Na3MnRh3S8 (R-3m), S migration by the vacancy mechanism, charge: -2, path: the easiest | ML-r2SCAN on a learned potential's paths | migration barrier: 1.3 eV
ZrPb(PO4)2 (C2/m) | ML-DFT (r2SCAN) | mean electron mass: 1.9 electron masses
(1 0 1)-oriented SrSnAs₂O₈ surface (No. 12), from the bulk band edges | ML-r2SCAN+U | ionization potential: 8.0 eV
melt-quenched amorphous Ti₀.₆Si₀.₄O₂ | ML-DFT (r2SCAN) (remark: a learned potential made the glass) | static dielectric constant: 12
CoSc₆Te₂ (No. 12) | ML-DFT (r2SCAN) | mean linear thermal expansion at 300 K: 13 ppm/K
Fe5Rh6Cu (P4/mnc), (001) surface | ML-DFT (r2SCAN) | work function: 4.4 eV
NaCl(100) on a Zr₃GeO₈(001) substrate | ML-r2SCAN+rVV10 with HSE06 band edges | valence offset (film less substrate): 0.2 eV
IrPSe (No. 82) | ML-r2SCAN, without spin-orbit coupling, over all directions | mean electron mass: 0.5 electron masses